## P-3m1 Sb2Te(0001) on C2/m GaTe(20-1)
ML-r2SCAN+rVV10 with HSE06 band edges results
remark: this method failed a lab check
Ec − EF at the interface: 0.86 eV

## PtSi (100) on top of Lu2O3 (100)
ML-r2SCAN+rVV10 with HSE06 band edges results
remark: this method failed a lab check
Ec − EF at the interface: 2.19 eV

## VNi3 (001) on top of MgO (100), fit 2
ML-r2SCAN+rVV10 with HSE06 band edges results
remark: this method failed a lab check
Ec − EF at the interface: 2.44 eV

## R-3m PtTe(0001) on Pn-3m Cu2O(110)
ML-r2SCAN+rVV10 with HSE06 band edges results
remark: this method failed a lab check
Ec − EF at the interface: 1.21 eV

## P63/mmc Ta2AlC(0001) on R-3 MgPdF6(0001)
ML-r2SCAN+rVV10 with HSE06 band edges results
remark: this method failed a lab check
Ec − EF at the interface: 0.84 eV

## TaB (010) on top of AlSb (100)
ML-r2SCAN+rVV10 with HSE06 band edges results
remark: this method failed a lab check
Ec − EF at the interface: 1.06 eV

## Cr2AlC (0001) on top of Cu2MgSiS4 (110)
ML-r2SCAN+rVV10 with HSE06 band edges results
remark: this method failed a lab check
Ec − EF at the interface: 1.59 eV

## Pd (100) on top of ZnTe (100)
ML-r2SCAN+rVV10 with HSE06 band edges results
remark: this method failed a lab check
Ec − EF at the interface: 1.66 eV

## Ni3Se2 (10-11) on top of SnS (100)
ML-r2SCAN+rVV10 with HSE06 band edges results
remark: this method failed a lab check
Ec − EF at the interface: 0.67 eV

## Pt (110) on top of TlErS2 (0001), fit 2
ML-r2SCAN+rVV10 with HSE06 band edges results
remark: this method failed a lab check; 4f levels left out
Ec − EF at the interface: 1.45 eV

## bcc W (100) on top of AlSb (110)
ML-r2SCAN+rVV10 with HSE06 band edges results
remark: this method failed a lab check
Ec − EF at the interface: 0.96 eV

## Cr (110) on top of AgCuS (010)
ML-r2SCAN+rVV10 with HSE06 band edges results
remark: this method failed a lab check
Ec − EF at the interface: 0.44 eV

## Im-3m Ra(110) on P63/mmc BaNiO3(11-20)
ML-r2SCAN+rVV10 with HSE06 band edges results
remark: this method failed a lab check
Ec − EF at the interface: 0.43 eV

## Cu (111) on top of MgAl2O4 (111)
ML-r2SCAN+rVV10 with HSE06 band edges results
remark: this method failed a lab check
Ec − EF at the interface: 3.67 eV

## Fm-3m TiN(100) on Cmcm BaMgOS(011), fit 3
ML-r2SCAN+rVV10 with HSE06 band edges results
remark: this method failed a lab check
Ec − EF at the interface: 0.96 eV

## ZrSiS (001) on top of Nb2Se9 (010)
ML-r2SCAN+rVV10 with HSE06 band edges results
remark: this method failed a lab check
Ec − EF at the interface: 0.59 eV